# Approximate values from a learned model for known or invented materials

ML-r2SCAN+rVV10 run on orthorhombic RbCoPuS3 in Cmcm finished: Poisson's ratio = 0.256
ML-DFT (LDA) run on tetragonal TaNiRh2 in I4/mmm finished: calculated density = 13.9 g/cc
ML-r2SCAN+rVV10 run on trigonal Sn3I4Cl2 in P-3m1 finished: in-plane electron effective mass m*ab = 0.248 m_0
ML-DFT-r2SCAN run on tetragonal Mn2CoAu in P4/nmm finished: calculated density = 10.5 g/cc
ML-DFT-r2SCAN run on tetragonal ZrRu2Ir9 in P4/mmm finished: electrical resistivity times electron MFP = 8.0 ×10⁻¹⁶ Ω m²
ML-DFT-r2SCAN run on tetragonal CdCuSnO4 in I-4, temp. 300 K finished: heat-capacity-weighted anharmonic linewidth-to-frequency ratio in percent = 1.88
ML-r2SCAN+rVV10 shifted to the HSE06 gap run on rhombohedral KTlB2H8 in R-3 finished: index of refraction n for 589 nm light = 1.75
ML-r2SCAN with HSE06 band edges run on BeSnAsP in I212121, Si on As's site, in the growth that favours it most (remark: further charges may be stable) finished: defect formation energy of the +1 charge state for EF at the valence band edge = 1.94 eV
ML-DFT-r2SCAN run on Ni4Te3SeO16 in Cm, at 300 K finished: lattice thermal conductivity = 4.3 W/(m K)
ML-r2SCAN+rVV10 with HSE06 band edges run on rhombohedral Ti2O3(11-20) deposited on orthorhombic Sc2Se3(001) (remark: this method failed a lab check) finished: φBp = 1.06 eV
ML-r2SCAN+rVV10 run on triclinic AuS2O6F2 in P-1 finished: E(VB) − E(VB−1) = 0.713 eV
ML-r2SCAN+U run on CrVRuO6 in P42nm, at 300 K finished: wavenumber below which vibrational modes carry 90% of the heat current = 234 cm^-1